Surrogate-model predictions

F-43m CdTe(111)B on Fm-3m K$_{2}$Se(111) by surrogate r2SCAN+rVV10 → work of separation 0.56 J/m²